ML estimates for real and hypothetical materials (not simulated directly).

When a N dopant on a Se site (N_Se) in HgIn4As4Se (space group R3m, #160) is calculated with ML-HSE06 (remark: further charges may be stable), the transition level above valence band (+1/0) is 0.0 eV.
When a substitutional N impurity (N_Te) in Te (space group R-3, #148) is calculated with ML-HSE06 (remark: further charges may be stable), the transition level above valence band (0/-1) is 0.0 eV.
When LaMnPt6 (space group P4/mmm) is calculated with ML-r2SCAN, the energy of formation is -0.7 eV/atom.
When RbBi2F8 (space group C2/m, #12) is calculated with ML-HSE06, the estimated band gap is 0.0 eV.
We ran ML-HSE06 on Na2MnGe2Se6 (space group Cm, #8) and found that its estimated band gap is 2.2 eV.
We ran ML-r2SCAN+rVV10 on a-Zn–Sr–Se (15 at.% Zn, 3 at.% Sr and 82 at.% Se) (remark: a learned potential made the glass) and found that its density is 4.4 g/cm³.
We ran ML-r2SCAN on Ca2Y2Mg2SiO9 (space group Pnma, #62) and found that its electronic permittivity is 3.4.
We ran ML-r2SCAN on paired Ni-on-Sn and Sn-on-Ni antisites in CaNi4Sn (space group F-43m, #216) (charge: 0) and found that its energy to exchange two nearby atoms is 0.9 eV.
When a-Si0.46Ca0.34B0.2Ox is calculated with ML-r2SCAN+rVV10 (remark: a learned potential made the glass), the density is 2.6 g/cm³.
When the (011) Zr6Pd2O surface (space group P2_1/c, #14) is calculated with ML-r2SCAN, the surface energy is 1.8 J/m2.
When a Li dopant on a Sr site (Li_Sr) in Sr2Zr3O8 (space group C2/m, #12) is calculated with ML-r2SCAN with HSE06 band edges (remark: further charges may be stable), the transition level above valence band (0/-1) is 1.2 eV.
We ran ML-r2SCAN+rVV10 on Pd (001) bonded to Zr-terminated ZrB2 (0001) (remark: this method failed a lab check) and found that its work of separation is 5.6 J/m².
When CaLuCuS3 (space group Cmcm, #63) is calculated with ML-r2SCAN (remark: without LO-TO splitting), the top optical phonon is 306 cm-1.
We ran ML-r2SCAN on a crystalline TaZrN2 electrode on amorphous SiO2 (remark: a learned potential made the glass) and found that its unrelaxed work of separation is 0.6 J/m².
We ran ML-r2SCAN+rVV10 with HSE06 band edges on Fm-3m HfN(100) on Fm-3m MgS(100) (remark: this method failed a lab check) and found that its electron barrier is 0.3 eV.
When HfTi3As2P2 (space group P3m1, #156) is calculated with ML-r2SCAN, the plasma frequency is 2.6 eV.
When dilute-limit Sn incorporation in W (space group Im-3m, #229) is calculated with ML-r2SCAN, the heat of solution from its element is 1.8 eV.
When the TaN (110)–monolayer ZrSe3 interface is calculated with ML-r2SCAN+rVV10 with HSE06 band edges (remark: this method failed a lab check), the electron barrier is 0.1 eV.
When F-43m InP(110) on I4/m Ba2CaWO6(112), fit 3 is calculated with ML-r2SCAN+rVV10 (remark: this method failed a lab check), the work of separation is 1.0 J/m².
We ran ML-r2SCAN on the (031) surface of Nb2ZnSn2 (space group Pnnm) and found that its work function is 4.4 eV.
When Y2Sc2Mn4Te5S5 (space group P1, #1) is calculated with ML-r2SCAN, the mean lattice thermal conductivity with one isotope of each element at 300 K by the Boltzmann equation in r2SCAN is 1.2 W/(m K).
When Hf2Al3NiIr3Pd (space group P1, #1) is calculated with ML-r2SCAN, the bulk modulus is 202 GPa.
When a BiCa electrode on amorphous ZrO2, with 2 O/nm² at the interface is calculated with ML-r2SCAN (remark: a learned potential made the glass; this method failed a lab check), the effective work function is 3.8 eV.
When amorphous calcium magnesium oxide (Mg/(Ca+Mg) = 0.15) is calculated with ML-r2SCAN+rVV10 (remark: a learned potential made the glass), the formation energy is -2.9 eV/atom.